Surrogate-model predictions

Calculations on the first-neighbour pair formed by one C atom in an interstitial position and Zn occupying one Al site in wurtzite AlN with surrogate HSE06 yield a neutral complex dissociation energy of 2.65 eV.
With estimated HSE06, we obtain for a V_O vacancy beside lithium replacing an aluminum atom in alpha-Al2O3 in R-3c a binding energy (positive if they attract) (Li_Al(0) + v_O(+2) → Li_Al–v_O(+2)) of 1.29 eV.
With estimated HSE06, we obtain for the N_Se-Co_i complex in bulk 2H-WSe2 a reaction energy gain for N_Se(-1) + Co_i(+1) → N_Se–Co_i(0) of 0.72 eV.
With estimated HSE06, we obtain for a Pt_C substitution paired with an O interstitial in diamond a binding energy in the neutral charge state of 2.52 eV.
Calculations on a vacancy of Hf next to interstitial N in monoclinic HfO2 in P21/c with ML-estimated HSE06 yield a defect-pair binding energy for v_Hf(-2) + N_i(+1) → v_Hf–N_i(-1) of 4.72 eV.
Calculations on a vacancy left by a missing Si atom next to Zn at a site normally held by Si in α-quartz SiO2 in P3221 with ML-predicted HSE06 yield a neutral binding energy of 2.68 eV.
Calculations on boron at an indium site next to germanium on the indium site in bixbyite In2O3 in Ia-3 with ML-estimated HSE06 yield a complex binding energy for total charge +1 of 0.17 eV.
With estimated HSE06, we obtain for the P_C-Li_i pair in 4H-SiC in P63mc an equilibrium binding energy at the conduction band's bottom of 0.9 eV.
Calculations on the Be_Si substitutional defect and substitutional Zn on the Si site side by side in silicon with surrogate HSE06 yield a neutral-state association energy of 1.51 eV.
Calculations on the F_S-Be_i pair in bulk 2H-MoS2 with surrogate HSE06 yield an equilibrium binding energy at the valence band's top of -0.15 eV.
Calculations on P on Si's site next to interstitial Be in β-Si3N4 with ML-estimated HSE06 yield a binding energy when E_F lies at the valence band's top of -1.41 eV.
With ML-HSE06, we obtain for the first-neighbour pair formed by the Zn-on-Ga substitution and Al occupying one Zn site in InGaZnO4 in P2/m (an ordered alloy) a binding energy (attraction positive) for Al_Zn(+1) + Zn_Ga(0) → Al_Zn–Zn_Ga(+1) of 0.1 eV.
With ML-HSE06, we obtain for an extra H atom between lattice sites and one P atom in place of a host Zr atom on neighbouring sites in HfZrO4 in Pc (an ordered alloy) a binding energy in the neutral charge state of 3.65 eV.
Calculations on the Li interstitial and a single W atom replacing Zr on neighbouring sites in monoclinic ZrO2 in P21/c with surrogate HSE06 yield a charge-conserving binding energy for W_Zr(0) + Li_i(+1) → W_Zr–Li_i(+1) of 0.18 eV.
With surrogate HSE06, we obtain for substitutional Ti on the Mg site in the first coordination shell of substitutional La on the Mg site in rock-salt MgO a Fermi-level-dependent binding energy at the valence band's top of -0.73 eV.
Calculations on one Mo atom in place of a host Sc atom and an interstitial Na atom side by side in cubic Sc2O3 in Ia-3 with ML-HSE06 yield a stabilization energy of the pair in Mo_Sc(-2) + Na_i(0) → Mo_Sc–Na_i(-2) of 1.05 eV.
With ML-estimated HSE06, we obtain for potassium in place of one indium atom beside aluminum on the indium site in CuAu-I ordered InGaAs2 (an ordered alloy) a neutral-state association energy of 0.29 eV.
With surrogate HSE06, we obtain for substitutional Be on the Ga site next to the Cu interstitial in wurtzite GaN in P63mc a fixed-charge binding energy (q = 0) of 1.38 eV.
Calculations on a single C atom replacing B next to a single Cr interstitial in bulk hexagonal BN with ML-estimated HSE06 yield an energy gain upon C_B(0) + Cr_i(0) → C_B–Cr_i(0) of 1.82 eV.
Calculations on Mn on the W site paired with a W vacancy in bulk 2H-WS2 with ML-predicted HSE06 yield an energy released by the reaction Mn_W(0) + v_W(-1) → Mn_W–v_W(-1) of 0.88 eV.
With ML-predicted HSE06, we obtain for interstitial Co next to an interstitial F atom in diamond-cubic Ge in Fd-3m a neutral binding energy of 1.26 eV.